compound  method  remark  electron barrier [eV]
a-Sn<sub>0.9</sub>Sc<sub>0.1</sub>O<sub>1.95</sub> on GaN  ML-r²SCAN with hybrid band edges  a learned potential made the glass; this method failed a lab check  -1.0
a-As<sub>0.6</sub>Ge<sub>0.4</sub>O<sub>2.3</sub> on 1L MoS<sub>2</sub>  ML-r²SCAN with hybrid band edges  a learned potential made the glass; this method failed a lab check  0.7
amorphous Be0.9Ti0.1O1.1 on GaN  ML-r²SCAN with hybrid band edges  a learned potential made the glass; this method failed a lab check  2.0
a-Nb<sub>0.8</sub>Hf<sub>0.2</sub>O<sub>2.4</sub> on InAlAs<sub>2</sub>  ML-r²SCAN with hybrid band edges  a learned potential made the glass; this method failed a lab check  0.5